{"compound": "MnPt4", "space_group": "I4/m, #87", "method": "ML-PBEsol", "resistivity ρ at 300 K [uOhm cm]": 42.2}
{"compound": "Rb2Fe2H3", "space_group": "Cmmm, #65", "method": "ML-r2SCAN", "resistivity ρ at 300 K [uOhm cm]": 59}
{"compound": "ThNb35Si21Sn2", "space_group": "Fmmm, #69", "method": "ML-r2SCAN", "resistivity ρ at 300 K [uOhm cm]": 76}
{"compound": "Ti5CPb3", "space_group": "P63/mcm, #193", "method": "ML-PBEsol", "resistivity ρ at 300 K [uOhm cm]": 102}
{"compound": "Pd5GaP", "space_group": "P4/mmm, #123", "method": "ML-PBEsol", "resistivity ρ at 300 K [uOhm cm]": 14.7}
{"compound": "Cu7Ag", "space_group": "Pmmm", "method": "ML-r2SCAN", "resistivity ρ at 300 K [uOhm cm]": 2.17}
{"compound": "NiLi8", "space_group": "Im-3m, #229", "method": "ML-PBEsol + spin-orbit coupling", "resistivity ρ at 300 K [uOhm cm]": 15.0}
{"compound": "Mg4Pd5Be", "space_group": "Cmmm, #65", "method": "ML-PBEsol + spin-orbit coupling", "resistivity ρ at 300 K [uOhm cm]": 6.0}
{"compound": "MgScGe", "space_group": "C222, #21", "method": "ML-r2SCAN", "resistivity ρ at 300 K [uOhm cm]": 45.8}
{"compound": "pyrite-type AuSb2", "method": "ML-PBEsol + spin-orbit coupling", "resistivity ρ at 300 K [uOhm cm]": 22.6}
{"compound": "BaRhGe3", "space_group": "I4mm, #107", "method": "ML-r2SCAN", "resistivity ρ at 300 K [uOhm cm]": 27.3}
{"compound": "HfTaPt4", "space_group": "C2/m, #12", "method": "ML-PBEsol + spin-orbit coupling", "resistivity ρ at 300 K [uOhm cm]": 15.8}
{"compound": "AlO", "space_group": "Fm-3m, #225", "method": "ML-PBEsol", "resistivity ρ at 300 K [uOhm cm]": 11.0}
{"compound": "Ti5W", "space_group": "P31m, #157", "method": "ML-PBEsol + spin-orbit coupling", "resistivity ρ at 300 K [uOhm cm]": 106}
{"compound": "VB2", "space_group": "I41/amd, #141", "method": "ML-PBEsol + spin-orbit coupling", "resistivity ρ at 300 K [uOhm cm]": 10.3}
{"compound": "GaB", "space_group": "P63/mmc, #194", "method": "ML-r2SCAN", "resistivity ρ at 300 K [uOhm cm]": 7.3}
{"compound": "Ti2ZnC MAX phase", "method": "ML-r2SCAN", "resistivity ρ at 300 K [uOhm cm]": 30.4}
{"compound": "LaRe4O12", "space_group": "Im-3m, #229", "method": "ML-r2SCAN", "resistivity ρ at 300 K [uOhm cm]": 9.7}
{"compound": "Sr7Sc4Sn7Pt10Au", "space_group": "P2/m, #10", "method": "ML-PBEsol + spin-orbit coupling", "resistivity ρ at 300 K [uOhm cm]": 55}
{"compound": "Ni5CuHg2", "space_group": "I4/mmm, #139", "method": "ML-r2SCAN", "resistivity ρ at 300 K [uOhm cm]": 9.8}
{"compound": "InTc2", "space_group": "C2/c, #15", "method": "ML-r2SCAN", "resistivity ρ at 300 K [uOhm cm]": 59}
{"compound": "Li4Cu2InAl", "space_group": "R3m, #160", "method": "ML-r2SCAN", "resistivity ρ at 300 K [uOhm cm]": 8.4}
{"compound": "ScCuGe", "space_group": "Pnma, #62", "method": "ML-r2SCAN", "resistivity ρ at 300 K [uOhm cm]": 46.0}
{"compound": "Fe5CoNi3N12", "space_group": "P-62m, #189", "method": "ML-PBEsol", "resistivity ρ at 300 K [uOhm cm]": 55}